GaNi4Pt4 (space group No. 139) by ML-r2SCAN meta-GGA => ħω_p 5.25 eV
Ca6Ga2PtSi6Zn3 (space group No. 25) by ML-r2SCAN meta-GGA => ħω_p 3.04 eV
Ba2CuSb2Sn (space group No. 187) by ML-r2SCAN+rVV10 => ħω_p 2.51 eV
Ni3Pt4Ti2 (space group No. 12) by ML-r2SCAN meta-GGA => ħω_p 3.22 eV
AuTa2Ti (space group No. 99) by ML-r2SCAN meta-GGA => ħω_p 4.61 eV
Rh2SiZn (space group No. 225) by ML-r2SCAN meta-GGA => ħω_p 5.20 eV
BaBiGe2O6 (space group No. 14) by ML-r2SCAN meta-GGA => ħω_p 1.63 eV
CaSn2Sr2 (space group No. 127) by ML-r2SCAN meta-GGA => ħω_p 2.04 eV